Neural-network predictions for possibly hypothetical materials (not calculations).

crystal	theory	remark	reversible work per unit area to separate the interface into two free surfaces [J/m2]
Co (0001)/MgTiO3 (10−14)	ML-r²SCAN+rVV10	this method failed a lab check	1.19
Au (001)/HfSi (210)	ML-r²SCAN+rVV10	this method failed a lab check	2.82
Fe (110)/MgO (110)	ML-r²SCAN+rVV10	this method failed a lab check	2.28
Mo (110)/C49-type TiSi2 (010)	ML-r²SCAN+rVV10	this method failed a lab check	4.33
Rh (111)/Nb-terminated NbB2 (0001)	ML-r²SCAN+rVV10	this method failed a lab check	6.16
Rh (111)/HfC (110)	ML-r²SCAN+rVV10	this method failed a lab check	5.07
Tl(0001) on NbC(110) (rock salt structure)	ML-r²SCAN+rVV10	this method failed a lab check	1.88
V(110) on TiSi(110) (FeB structure)	ML-r²SCAN+rVV10	this method failed a lab check	3.99